Estimated by a model fitted to DFT

Calculations on I4/mmm HfH2(101) on Cmcm InPO4(001) with estimated r²SCAN+rVV10 (remark: this method failed a lab check: work of separation) yield a work of separation of 2.1 J/m². With estimated r²SCAN+rVV10, we obtain for P4/nmm AgLaOS(102) on I-42d CdGeAs2(101) a work of separation of 0.45 J/m². With estimated r²SCAN+rVV10, we obtain for Fddd SrN6(011) with a P63/mmc Cr2AlC(10-10) overlayer (remark: this method failed a lab check: work of separation) a work of separation of 0.55 J/m². With estimated r²SCAN+rVV10, we obtain for Fm-3m Rb2PtCl6(100) with a Fm-3m LaBi(100) overlayer (remark: this method failed a lab check: work of separation) a work of separation of 0.35 J/m². With estimated r²SCAN+rVV10, we obtain for Pm-3n Nb3Sn(100) on C2/m TaSb2(001) a work of separation of 3.41 J/m². Calculations on P4/nmm InBi(102) with an Ibam V6Si5(010) overlayer with estimated r²SCAN+rVV10 yield a work of separation of 1.64 J/m². With estimated r²SCAN+rVV10, we obtain for I-42d ZnSnP2(110) with a Cmce KO(110) overlayer a work of separation of 0.69 J/m². With estimated r²SCAN+rVV10, we obtain for I41/a CaWO4(101) on Pna21 ZnCl2(100) a work of separation of 0.83 J/m².